These notes report only estimates from a machine-learned model of what the named methods would give, not calculations or measurements. Some random noise has been added.

Q: What is the surrogate HSE06 attachment energy (one extra neutral interstitial joining a neutral cluster, positive if bound) for the vacancy-centred Ga2V cluster in Ge after capturing interstitial Pd? A: 3.14 eV.
The surrogate r2SCAN+rVV10 value of the separation energy per unit area (after relaxation, impurity kept on the side that minimizes the energy) for rutile-type TiO2(110) coated with Zn(0001), with 2.6e14 atoms/cm² of Cr at the boundary (remark: this method failed a lab check: a work of adhesion's change between two substrates) is about 1.1 J/m².
The complex binding energy (sum of the two neutral formation energies minus that of the neutral pair) that surrogate HSE06 assigns to the nearest-neighbour configuration of a single Ta interstitial and the O_i defect in zinc-blende ZnTe is 3.33 eV.
The surrogate r2SCAN prediction for the relaxed interfacial work of separation of a film of Sn(100) on YF3(010) (β-YF3 structure) with C at 1/4 monolayer coverage at the interface (remark: not checked against measurements) is 0.24 J/m2.
The surrogate r2SCAN value of the dopant segregation energy (best interface site relative to the semiconductor interior, negative if the interface is preferred) for one Fe atom in an interstitial position at the plane of contact between MoAl5 and Si(111) (remark: an idealized interface) is -2.6 eV.
Checked the surrogate r2SCAN segregation energy per dopant atom for one B atom in an interstitial position at the Si(111) face beneath a layer of Mo (bcc) (remark: an idealized interface) and got about -4.1 eV.
Result for In on the Si sublattice with a substitutional Be atom as its nearest neighbour in silicon (remark: all defects neutral), surrogate HSE06 level, binding energy: 0.7 eV.
With the surrogate r2SCAN functional, the interfacial work of separation for a layer of Pd(001) on a substrate of Sr-ended orthorhombic perovskite-type SrSnO3(010) with 3.1e14 N atoms per square centimetre sandwiched between them (remark: not checked against measurements) works out to 0.4 J/m².
As for an interface holding 3.6e14 Cl atoms per square centimetre between Pd(001) and wurtzite-type ZnO(10-10) (remark: this method failed a lab check: a work of adhesion's change between two substrates), the relaxed work of separation with surrogate r2SCAN+rVV10 comes out at about 0.5 J/m².
With exchange and correlation described by surrogate r2SCAN, the interfacial dopant segregation energy for the B_Si substitutional defect at an interface site in the TaGe2/Si(110) stack (remark: an idealized interface) is -0.6 eV.
Note that the surrogate r2SCAN relaxed adhesion energy (work per area to split the interface, minimized over which surface keeps the impurity) for Ta(110) bonded to rhombohedral oxyfluoride-type YOF(0001) with a sheet density of 6.4e14 Mg atoms per cm² in between (remark: not checked against measurements) is 1.0 J/m².
The predicted relaxed film-substrate work of separation for the Al3Sc(111)/C49-type TiSi2(001) interface after the addition of Cl impurities at 1.3e15 cm⁻² (remark: not checked against measurements), using surrogate r2SCAN, is 0.13 J/m².
Applied to the Bi3ZnV complex in Si (Fd-3m), surrogate HSE06 gives the overall cluster binding energy (all species neutral, positive when more stable than the fully separated parts) as 7.6 eV.
The relaxed adhesion energy (work per area to split the interface, minimized over which surface keeps the impurity) that surrogate r2SCAN+rVV10 assigns to a layer of CuAu(101) on a substrate of TaN(110) (rock salt structure) with 8.6e14 F atoms per square centimetre sandwiched between them (remark: this method has passed no lab check, and failed one on pairs that react) is 0.42 J/m2.
